ML estimates for materials that may not exist:

According to ML-r2SCAN+rVV10, a tetragonal Ba₂ZnN₂(101)/rhombohedral Al₂O₃(0001) junction (remark: this method failed a lab check) has a work of separation of 2.04 J/m².
According to ML-r2SCAN+rVV10, a trigonal SiO₂(10-10)/trigonal ThCu₂P₂(0001) junction (remark: this method failed a lab check) has a work of separation of 1.61 J/m².